ML estimates for known or invented materials:

We ran ML-r2SCAN+rVV10 on InB7Sb8 (P1) and found that its average linear thermal expansion coefficient at room temperature is 5 ppm/K.
When C2MgSc4Se (P-6m2) is calculated with ML-r2SCAN+rVV10, the average linear thermal expansion coefficient at room temperature is 10 ppm/K.
When dicalcium silicate (Pnma) is calculated with ML-r2SCAN meta-GGA, the average linear thermal expansion coefficient at room temperature is 8 ppm/K.
We ran ML-r2SCAN+rVV10 on Mg3CdTe4 (P-43m) and found that its average linear thermal expansion coefficient at room temperature is 5 ppm/K.
We ran ML-r2SCAN, quasi-harmonic to first order on Y3Er11In7Si4Pd (R-3m) and found that its r²SCAN orientation-averaged coefficient of linear thermal expansion at room temperature is 11 ppm/K.
We ran ML-r2SCAN, quasi-harmonic to first order on KTe2Y (P63/mmc) and found that its r²SCAN orientation-averaged coefficient of linear thermal expansion at room temperature is 16 ppm/K.
When Ge4MoPd5Si (I41/amd) is calculated with ML-r2SCAN meta-GGA, the average linear thermal expansion coefficient at room temperature is 12 ppm/K.
We ran ML-r2SCAN+rVV10, quasi-harmonic to first order on BiBr2I (Pnma) and found that its r²SCAN orientation-averaged coefficient of linear thermal expansion at room temperature is 30 ppm/K.
When N2SeZr2 (P63/mmc) is calculated with ML-r2SCAN, quasi-harmonic to first order, the r²SCAN orientation-averaged coefficient of linear thermal expansion at room temperature is 7 ppm/K.
We ran ML-r2SCAN+U on Na5PuO6 (C2/m) and found that its average linear thermal expansion coefficient at room temperature is 25 ppm/K.
We ran ML-r2SCAN meta-GGA on CMn6Ni6 (Fd-3m) and found that its average linear thermal expansion coefficient at room temperature is 12 ppm/K.
When S3Sb2Sc4Ta9 (P4/mmm) is calculated with ML-r2SCAN meta-GGA, the average linear thermal expansion coefficient at room temperature is 8 ppm/K.
When NaTh6 (P6/mmm) is calculated with ML-r2SCAN+rVV10, quasi-harmonic to first order, the r²SCAN orientation-averaged coefficient of linear thermal expansion at room temperature is 11 ppm/K.
When GeY2 (P-62m) is calculated with ML-r2SCAN, quasi-harmonic to first order, the r²SCAN orientation-averaged coefficient of linear thermal expansion at room temperature is 11 ppm/K.
We ran ML-r2SCAN, quasi-harmonic to first order on CuNdO8W2 (P-1) and found that its r²SCAN orientation-averaged coefficient of linear thermal expansion at room temperature is 6 ppm/K.
When Ga3GeNb3Po (I23) is calculated with ML-r2SCAN meta-GGA, the average linear thermal expansion coefficient at room temperature is 10 ppm/K.
We ran ML-r2SCAN meta-GGA on Ra5Nb4O15 (P-3m1) and found that its average linear thermal expansion coefficient at room temperature is 13 ppm/K.
We ran ML-r2SCAN, quasi-harmonic to first order on OSi2Ti6 (P-62m) and found that its r²SCAN orientation-averaged coefficient of linear thermal expansion at room temperature is 8 ppm/K.
When O3SmY (Pnma) is calculated with ML-r2SCAN meta-GGA, the average linear thermal expansion coefficient at room temperature is 8 ppm/K.
We ran ML-r2SCAN meta-GGA on Li2MgMn2Se12V4 (P-42m) and found that its average linear thermal expansion coefficient at room temperature is 11 ppm/K.
When Ag2S4SiZn (P-1) is calculated with ML-r2SCAN meta-GGA, the average linear thermal expansion coefficient at room temperature is 9 ppm/K.
When Ca5Fe2(CO3)8 (P1) is calculated with ML-r2SCAN meta-GGA, the average linear thermal expansion coefficient at room temperature is 11 ppm/K.
We ran ML-r2SCAN meta-GGA on In6Ni3Pr (Pmmn) and found that its average linear thermal expansion coefficient at room temperature is 14 ppm/K.
When delafossite AgO2Yb is calculated with ML-r2SCAN, quasi-harmonic to first order, the r²SCAN orientation-averaged coefficient of linear thermal expansion at room temperature is 4 ppm/K.